Estimates, from a fitted model

Columns: ML-estimated average volume per atom [Å^3]; ML-estimated melting point [kelvins]
Ca2VCl5O17 14.40, 541
KSr2Ta3O10 14.24, 1925
Sr3Bi2CuO9 13.89, 1489
Fe3NiW3 13.00, 1753
P2Au 18.55, 1115
LiB0.31Al0.69H4S4 16.63, 590
PrOF 15.18, 2347
RbCrH4C4S10 19.69, 583
K11Au3S3O12 19.82, 897
LiSc0.995Ho0.005F4 11.22, 1093
LaOsP 20.7, 2187
Mg4Fe 19.92, 900
NaZnNb2O6F 12.73, 1396
BaTe2S2N2 25.0, 754
Co9Ni4 10.99, 1654
Nb4Te9I4O 30.7, 1040